Values estimated by a neural network for real and hypothetical materials:

ScAu2Ga (space group P63/m) by ML-r2SCAN => imaginary permittivity ε″ at 633 nm 19.7